ML-r2SCAN predicts that a (100)-oriented surface of orthorhombic PtSiO4 [Pnc2, No. 30] has an IP of 7.3 eV.